# Values estimated by a neural network for known or invented materials (not calculations)

ML-r2SCAN+rVV10 predicts that a neutral Te-site vacancy in monoclinic Sn$_{4}$Sb$_{4}$Te$_{9}$Se$_{3}$I$_{4}$ (space group P2$_{1}$/c) (Te-rich) has a defect formation energy of 0.95 eV.
ML-DFT (r2SCAN) gives a neutral Co-site vacancy in rhombohedral Ca-Co compound Ca$_{3}$Co$_{2}$ (space group R$\bar{3}$) (Co-rich) a defect formation energy of 0.37 eV.
ML-DFT (r2SCAN) predicts that a neutral Ce-site vacancy in trigonal La$_{3}$Ce$_{3}$Si$_{2}$Pt$_{10}$ (space group P312) (Ce-rich) has a defect formation energy of 3.56 eV.
ML-DFT (r2SCAN) predicts that a neutral O-site vacancy in monoclinic barium tellurate (BaTeO$_{4}$) (space group P2$_{1}$/c) (O-rich) has a defect formation energy of 1.94 eV.
ML-DFT (r2SCAN) gives a neutral Te vacancy in Pt3CTe (space group Pc) (Te-rich) a defect formation energy of 1.98 eV.
ML-r2SCAN+rVV10 predicts that a neutral S-site vacancy in triclinic NaCuThS$_{3}$ (sodium copper thorium sulfide) (space group P$\bar{1}$) (S-rich) has a defect formation energy of 3.95 eV.
ML-DFT (r2SCAN) gives a neutral Ca vacancy in Ca6Mg2Si9 (space group Fmm2) (Ca-rich) a defect formation energy of 2.49 eV.
ML-r2SCAN+rVV10 gives a neutral S-site vacancy in orthorhombic ordered Mg$_{0.5}$Hg$_{0.5}$S (space group Pmn2$_{1}$) (S-rich) a defect formation energy of 1.89 eV.
ML-DFT (r2SCAN) predicts that a neutral Mn-site vacancy in tetragonal Li-Mn-Cu-Ir compound LiMn$_{3}$Cu$_{6}$Ir$_{6}$ (space group P$\bar{4}$2m) (Mn-rich) has a defect formation energy of 2.36 eV.
ML-DFT (r2SCAN) predicts that a neutral Fe-site vacancy in hexagonal FeGaB (iron gallium boride) (space group P$\bar{6}$m2) (Fe-rich) has a defect formation energy of 1.53 eV.
ML-DFT (r2SCAN) predicts that a neutral Sc vacancy in Mg2Au5Sc (space group Pbam) (Sc-rich) has a defect formation energy of 2.74 eV.
ML-r2SCAN+rVV10 gives a neutral In-site vacancy in cubic ordered Ga$_{0.875}$In$_{0.125}$Sb (space group F$\bar{4}$3m) (In-rich) a defect formation energy of 2.12 eV.
ML-DFT (r2SCAN) gives a neutral Se-site vacancy in triclinic Ho$_{2}$O(SeO$_{4}$)$_{2}$ (space group P$\bar{1}$) (Se-rich) a defect formation energy of 6.09 eV.
ML-DFT (r2SCAN) gives a neutral Ir-site vacancy in tetragonal Rh-Ir-Zn compound Rh$_{5}$Ir$_{4}$Zn (space group P4/mmm) (Ir-rich) a defect formation energy of 1.36 eV.
ML-DFT (r2SCAN) predicts that a neutral S-site vacancy in triclinic CaHf$_{3}$S$_{4}$ (calcium hafnium sulfide) (space group P$\bar{1}$) (S-rich) has a defect formation energy of 4.35 eV.
ML-DFT (r2SCAN) predicts that a neutral Fe-site vacancy in tetragonal Sc-Fe-Rh compound Sc$_{4}$FeRh$_{5}$ (space group P4/mmm) (Fe-rich) has a defect formation energy of 1.24 eV.
ML-DFT (r2SCAN) predicts that a neutral Tl vacancy in Tl2SiSe3 (space group P-1) (Tl-rich) has a defect formation energy of 1.75 eV.
ML-hybrid DFT (HSE06) predicts that a neutral O-site vacancy in orthorhombic SrNd$_{2}$O$_{4}$ (strontium neodymium oxide) (space group Pnma) (O-rich) has a defect formation energy of 6.52 eV.
ML-DFT (r2SCAN) predicts that a neutral Ca-site vacancy in orthorhombic Ca-Pt-Sm compound Ca$_{11}$Pt$_{4}$Sm$_{9}$ (space group Cmmm) (Ca-rich) has a defect formation energy of 1.00 eV.
ML-DFT (r2SCAN) gives a neutral S-site vacancy in tetragonal Ti$_{2}$VBi$_{3}$S$_{6}$ (titanium vanadium bismuth sulfide) (space group I422) (S-rich) a defect formation energy of 2.38 eV.
ML-DFT (r2SCAN) predicts that a neutral Sr vacancy in Sr8Sb12Pd16PtAu3 (space group Cm) (Sr-rich) has a defect formation energy of 3.80 eV.
ML-DFT (r2SCAN) predicts that a neutral Se-site vacancy in monoclinic AgPdSe$_{4}$ (silver palladium selenide) (space group P2/c) (Se-rich) has a defect formation energy of 0.91 eV.
ML-DFT (r2SCAN) predicts that a neutral In-site vacancy in tetragonal ordered In$_{0.75}$Al$_{0.25}$N (space group I$\bar{4}$2m) (In-rich) has a defect formation energy of 5.85 eV.
ML-DFT (r2SCAN) gives a neutral Se-site vacancy in trigonal MoSiSe$_{2}$S$_{2}$ (space group P3m1) (Se-rich) a defect formation energy of 2.26 eV.